Surrogate-model predictions

## orthorhombic ScGe (111) on top of orthorhombic Pd2B (010)
estimated r2SCAN+rVV10 results
ideal work of separation: 2.37 J/m2

## hexagonal V2AlC (0001) on top of β-Co (100)
estimated r2SCAN+rVV10 results
ideal work of separation: 5.66 J/m2

## Pm-3m MgAg(100) on Ccce AuSn4(010)
estimated r2SCAN+rVV10 results
ideal work of separation: 1.46 J/m2

## TiSi2 (010) (Fddd) on top of tetragonal CdGeAs2 (110)
estimated r2SCAN+rVV10 results
remark: this method failed a lab check: work of separation
ideal work of separation: 1.57 J/m2

## Ba (110) on top of ε-TaN-type TaN (10−11)
estimated r2SCAN+rVV10 results
remark: this method has passed no lab check, and failed one on pairs that react
ideal work of separation: 1.93 J/m2

## Pnnm CuSe2(010) on Pm-3n Nb3Pt(110)
estimated r2SCAN+rVV10 results
ideal work of separation: 3.88 J/m2

## α-SrTa2O6 (001) on top of orthorhombic GdScO3 (100)
estimated r2SCAN+rVV10 results
ideal work of separation: 1.85 J/m2

## MoSi2-type OsAl2 (001) on top of monoclinic LuNbO4 (110)
estimated r2SCAN+rVV10 results
ideal work of separation: 1.45 J/m2

## monoclinic Nb2Se3 (10-1) on top of face-centered cubic Pd (100)
estimated r2SCAN+rVV10 results
ideal work of separation: 1.82 J/m2

## Zr(0001) on Zr-ended CaZrO3(010) (orthorhombic perovskite structure)
estimated r2SCAN+rVV10 results
remark: this method failed a lab check: a work of adhesion's change between two substrates
ideal work of separation: 2.13 J/m2

## hexagonal C (0001) on top of CsCl-type YAg (111)
estimated r2SCAN+rVV10 results
ideal work of separation: 0.94 J/m2

## P21/m Ta2Se3(10-1) on P42/mmc PtS(101)
estimated r2SCAN+rVV10 results
remark: this method failed a lab check: work of separation
ideal work of separation: 0.56 J/m2

## hexagonal Tb (0001) on top of cubic ScPt3 (111)
estimated r2SCAN+rVV10 results
ideal work of separation: 3.91 J/m2

## Fe(110) on VB(101) (CrB structure)
estimated r2SCAN+rVV10 results
remark: this method has passed no lab check, and failed one on pairs that react
ideal work of separation: 4.9 J/m2

## γ-Ni (110) on top of tetragonal Ti5Te4 (100)
estimated r2SCAN+rVV10 results
ideal work of separation: 2 J/m2

## Im-3m Na(100) on Fm-3m RbCl(100)
estimated r2SCAN+rVV10 results
remark: this method failed a lab check: work of separation
ideal work of separation: 0.13 J/m2

## Rh (111) on top of Zr-terminated SrZrO3 (101)
estimated r2SCAN+rVV10 results
remark: this method failed a lab check: a work of adhesion's change between two substrates
ideal work of separation: 1.61 J/m2

## P63/mmc AuSn(10-11) on Fm-3m NdTe(100)
estimated r2SCAN+rVV10 results
ideal work of separation: 1.43 J/m2

## cubic ScB12 (110) on top of hexagonal ScB2 (11-20)
estimated r2SCAN+rVV10 results
ideal work of separation: 4.5 J/m2

## hexagonal TaS2 (0001) on top of cubic LuMg (110)
estimated r2SCAN+rVV10 results
ideal work of separation: 2.75 J/m2

## Pm-3m TbMg(111) on P-31c Ti6O(10-10)
estimated r2SCAN+rVV10 results
ideal work of separation: 2.96 J/m2

## Fm-3m Au(111) on P63mc AlN(0001)B
estimated r2SCAN+rVV10 results
remark: this method failed a lab check: work of separation
ideal work of separation: 1.93 J/m2

## AlB2-type ThNi2 (10-10) on top of Chevrel-phase Mo3Te4 (11-20)
estimated r2SCAN+rVV10 results
ideal work of separation: 1.94 J/m2

## hexagonal Ru (10-10) on top of cubic Si (100)
estimated r2SCAN+rVV10 results
remark: this method failed a lab check: work of separation
ideal work of separation: 4.21 J/m2